Properties predicted by machine learning for materials that may not exist.

When a neutral manganese vacancy in CoMnZrNb (space group F-43m) (Mn-rich regime) is calculated with ML-DFT-r2SCAN, the energy of formation is 1.18 eV.
We ran ML-r2SCAN+rVV10 on a neutral tin vacancy in SnGa2Te2Se2 (space group P312) (Sn-rich regime) and found that its energy of formation is 1.19 eV.
We ran ML-DFT-r2SCAN on a neutral platinum vacancy in Pt6CoTi (space group P4/mmm) (Pt-rich regime) and found that its energy of formation is 1.57 eV.
We ran ML-DFT-r2SCAN on a neutral sulfur vacancy in ScNaS2 (space group R-3m) (S-rich regime) and found that its energy of formation is 4.73 eV.